Estimates, from a fitted model

Columns: ML-estimated rigidity modulus [gigapascals]; ML-estimated energy of formation [eV per atom]; ML-estimated volume per atom V₀ [Å³]
Fe0.98Ni0.02: 78 0.01 11.79
Al0.99Mo0.01: 31.5 -0.06 16.71
Si0.98In0.02: 54 -0.02 20.5
NbAlPd2 (Fm-3m): 41.1 -0.58 15.23
La2Ba3P7: 27.6 -1.2 27.3
Si0.05Ge0.95O2: 39.0 -2.0 12.64